ScPSe₄ bilayer by ML-r2SCAN+rVV10 (remark: this method failed a lab check) -> interfacial work of separation 0.249 J/m^2
Cs₂LaScSe₄ (#164) by ML-r2SCAN+rVV10 -> valence-band hole effective mass 1.04 m_e
PbFeF₆ (#148) by ML-r2SCAN+U -> valence-band hole effective mass 2.15 m_e
Nb₆MnZn (201) surface (#200) by ML-DFT-r2SCAN -> work function Φ 4.03 eV
HgNbF6 (C2/m) by ML-DFT-HSE06 -> optical dielectric constant 2.43
Cu₂CoSnS₄ (#121), Sn-on-Co antisite, at the allowed chemical potentials that minimize its formation energy by ML-r2SCAN+rVV10 with HSE06 band edges (remark: further charges may be stable) -> formation energy ΔE_f with the Fermi level at the center of the bandgap 1.55 eV
CuBe₂AlSe₄ (#121) by ML-DFT-r2SCAN -> ε_s 8.2
InBrF₂ (#2) by ML-r2SCAN+rVV10 -> conduction-band effective mass 0.43 m_e
Sr(001) coating on BaO-terminated BaZrO₃(001) by ML-r2SCAN+rVV10 (remark: this method failed a lab check) -> ideal work of separation (W_sep) 0.73 J/m^2
Ca₆Sn₂O (#225), Na in an interstitial position by an ML model of the study of a defect (r2SCAN, against HSE06's band edges) (remark: further charges may be stable) -> E_form (mid-gap Fermi level, growth conditions favoring the defect) 2.36 eV
Mg2CrRh9 (Amm2) by ML-DFT-r2SCAN -> predicted band gap 0.00 eV
Au (#194), isolated V solute atom by ML-DFT-r2SCAN -> solution energy E_sol (elemental solute reference) -0.14 eV